Machine-learning estimates, not calculations

quartz-type GeO2, interstitial vanadium atom next to a vacancy on the oxygen sublattice; ML-predicted HSE06 hybrid DFT (remark: shallow levels aren't counted); (0/-) CTL above the VBM: 5.12 eV
wurtzite GaN (P63mc), C_N-Co_i pair; estimated HSE06; energy gain upon C_N(-1) + Co_i(+2) → C_N–Co_i(+1): 1.63 eV
wurtzite AlN (P63mc), Ag atom occupying an Al site next to C substituting for N; ML-estimated HSE06 (remark: shallow levels aren't counted); location of ε(-1/-2) above the valence band edge: 2.43 eV
monoclinic ZrO2 (P21/c), Sr on the Zr sublattice immediately neighbouring the In_Zr substitutional defect; ML-estimated HSE06 (remark: shallow levels aren't counted); energy of the -1/-3 transition above the valence band top: 1.75 eV
bixbyite Sc2O3, interstitially diffusing Mn carrying total charge +3; ML-r2SCAN; migration barrier: 1.34 eV
wurtzite ZnO, As at a site normally held by O and Nb at a site normally held by Zn on neighbouring sites; ML-estimated HSE06 (remark: shallow levels aren't counted); transition level above valence band (+2/+1): 1.88 eV
beta-Si3N4, Al on Si's site next to Mn on Si's site; ML-estimated HSE06; binding energy of the 0 complex: 0.72 eV
zinc-blende InP, Na on In's site next to interstitial P; ML-HSE06; pair binding energy at total charge +1: 2.61 eV
monoclinic HfO2, extra, interstitial N atom beside substitutional N on the O sublattice; ML-predicted HSE06; neutral binding energy: 2.47 eV
cuprite Cu2O, Hf in interstitial configuration, q = +4; ML-predicted r2SCAN; migration barrier: 1.17 eV
crystalline InGaZnO4, with Ga and Zn ordered in rows, N_O-W_Zn complex; ML-HSE06 (remark: shallow levels aren't counted); E(+3/+2) − E_VBM: 2.1 eV
4H-SiC (P63mc), interstitial Co next to interstitial Cu; estimated HSE06; binding energy (positive if they attract) (Co_i(0) + Cu_i(-1) → Co_i–Cu_i(-1)): 0.84 eV
GaSb (F-43m), zirconium hopping via vacancies, zinc-blende, on Ga's site, paired with a vacancy of Ga, charge 0; ML-estimated r2SCAN; diffusion barrier: 1.8 eV
diamond-cubic Ge (Fd-3m), S on Ge's site next to interstitial O; ML-estimated HSE06; stabilization energy of the pair in S_Ge(0) + O_i(0) → S_Ge–O_i(0): 0.62 eV
zinc-blende ZnSe (F-43m), first-neighbour pair formed by Ag substituting for Zn and a single H interstitial; ML-predicted HSE06 (remark: shallow levels aren't counted); 0/-2 ionization level above the VBM: 2.32 eV
GaAs (F-43m), O migration by the interstitial mechanism, zinc-blende, charge -2; estimated r2SCAN; diffusion barrier: 1.71 eV
silicon, complex of the Si monovacancy and an extra Na atom between lattice sites at nearest-neighbour separation; surrogate HSE06 (remark: shallow levels aren't counted); thermodynamic charge transition level (-1/-2) from the valence band: 1 eV
cubic In2O3, Mo_In-Si_In pair; ML-HSE06 (remark: shallow levels aren't counted); +4/+3 charge-state transition energy above the VBM: 1.52 eV
Ga2O3 (C2/m), Ta(i)(+1), β-phase; ML-estimated r2SCAN; migration barrier: 1.26 eV
α-quartz SiO2, N on O's site next to Y on Si's site; ML-predicted HSE06; binding energy of the neutral pair: 1.69 eV
bcc Nb, B interstitial; ML-predicted r2SCAN; hopping barrier for long-range diffusion: 0.94 eV
zinc-blende GaP, Nb on Ga's site next to Ta on Ga's site; ML-estimated HSE06 (remark: shallow levels aren't counted); thermodynamic +3/+2 level above the valence band: 0.21 eV
alpha-Al2O3, first-neighbour pair formed by the Sn-on-Al substitution and a single Li atom replacing Al; ML-predicted HSE06; binding energy of the pair in charge state -3: -0.57 eV
AlAs, As-site P with an adjacent As vacancy carrying total charge -1, zinc-blende; ML-predicted r2SCAN; migration enthalpy: 2.59 eV